Please note that all values here are machine-learned estimates of the indicated method's results, not actual calculations or measurements. Some random noise has been added.

Turning to VB(101) (CrB structure) coated with TiN(001), with a sheet density of 5.9e14 N atoms per cm² at the boundary (remark: not checked against measurements), the estimated r2SCAN relaxed work of separation (cost per unit area of detaching the film, with the impurity on the more favourable face) amounts to 2.25 J/m2.
Q: What is the estimated r2SCAN relaxed separation work (lower of the values for leaving the impurity on the film or on the substrate) for CoAl(110) bonded to WSi-ended W5Si3-type W5Si3(110) with Si impurities at 5.2e14 cm⁻² in between (remark: not checked against measurements)? A: 2.68 J/m2.
The work of separation (relaxed separated slabs minus the joined interface, per unit area, with the impurity on its preferred side) obtained with estimated r2SCAN+rVV10 for monoclinic tungsten trioxide-type WO3(010) coated with Pd(111), with Al at 3.6 atoms per nm² at the boundary (remark: this method failed a lab check: a work of adhesion's change between two substrates) is 1.2 J/m².
What does estimated r2SCAN give for the impurity-modified work of separation of an interface holding N at an areal density of 8.5 nm^-2 between Pt(001) and lithium niobate-type LiTaO3(10-10) (remark: not checked against measurements)? about 0.1 J/m².
The separation energy per unit area (after relaxation, impurity kept on the side that minimizes the energy) for the Na(110)/polar orthorhombic hafnia-type ZrO2(210) junction incorporating 10.3 atoms/nm² of Cl (remark: not checked against measurements), according to estimated r2SCAN, is about 1.2 J/m2.
The work of adhesion (energy per area to part the interface into relaxed surfaces, leaving the impurity where the energy is lower) that estimated r2SCAN+rVV10 assigns to TiSi-ended Ti5Si3(0001) (Mn5Si3 structure) covered first with H at a coverage of 0.80 ML and then with Cu(001) (remark: this method has passed no lab check, and failed one on pairs that react) is 1.9 J/m².
Within the estimated r2SCAN approximation, the relaxed separation work (lower of the values for leaving the impurity on the film or on the substrate) for Au(111) deposited over P impurities at 1.2e15 cm⁻² on YVO4(100) (zircon structure) (remark: not checked against measurements) takes the value 0.02 J/m².
[estimated r2SCAN+rVV10] The relaxed separation energy per unit area for the Mo(110)/NaCl(110) (rock salt structure) junction incorporating 3.0 B atoms per square nanometre (remark: this method failed a lab check: a work of adhesion's change between two substrates) is about 0.40 J/m².
For the Pb(111)/B-ended aluminium diboride-type ZrB2(0001) boundary decorated with F impurities at 7.7e14 cm⁻² (remark: not checked against measurements), the estimated r2SCAN relaxed separation work (lower of the values for leaving the impurity on the film or on the substrate) is 0.74 J/m².
As for the Pt(111)/CeO2(111) (fluorite structure) boundary decorated with 6.7e14 atoms/cm² of O (remark: this method failed a lab check: a work of adhesion's change between two substrates), the relaxed work of adhesion with estimated r2SCAN+rVV10 comes out at 0.66 J/m2.
Estimated r2SCAN impurity-modified work of separation for a film of Ni(001) on HfO2(001) (baddeleyite structure) with S at an areal density of 5.7 nm^-2 at the interface (remark: not checked against measurements): 0.0 J/m2.
Here the relaxed film-substrate work of separation for V(110) on PbF2(111) (fluorite structure) with Al at a dose of 4.4e14 cm^-2 trapped beneath the film (remark: this method failed a lab check: a work of adhesion's change between two substrates) is given by estimated r2SCAN+rVV10 as about 1.7 J/m².
Turning to Bi(0001) on WO3(-101) (monoclinic tungsten trioxide structure) with 2.6e14 atoms/cm² of S where the two meet (remark: not checked against measurements), the estimated r2SCAN work of separation amounts to 0.33 J/m2.
For a system consisting of a film of Ag(001) on rutile-type MgF2(110) with 10.1 atoms/nm² of O at the interface (remark: not checked against measurements), the estimated r2SCAN relaxed work of separation is 0.62 J/m².
Q: What is the estimated r2SCAN+rVV10 work of adhesion (energy per area to part the interface into relaxed surfaces, leaving the impurity where the energy is lower) for the Ru(0001)/MgO(001) (rock salt structure) interface after the addition of 9.1e14 atoms/cm² of C (remark: this method failed a lab check: a work of adhesion's change between two substrates)? A: 0.92 J/m2.
Estimated work of separation (relaxed, with the impurity staying on whichever surface gives the lower energy) for the Co(0001)-on-N-ended MoN(11-20) (δ-MoN structure) interface carrying Cl at a coverage of 0.67 ML (remark: not checked against measurements) (estimated r2SCAN): 1.1 J/m2.
Question: For the CuZn(110)/C40-type TaSi2(11-21) boundary decorated with H at 3/4 monolayer coverage (remark: not checked against measurements), what is the film-substrate work of separation (including relaxation, with the impurity remaining on the surface where it is more stable) in estimated r2SCAN? Answer: 0.9 J/m².
The estimated r2SCAN+rVV10 functional places the work of adhesion (energy per area to part the interface into relaxed surfaces, leaving the impurity where the energy is lower) for the Sn(100)/rock salt-type VC(001) interface with a sheet density of 1.0e15 Mn atoms per cm² (remark: this method has passed no lab check, and failed one on pairs that react) at 3.4 J/m².
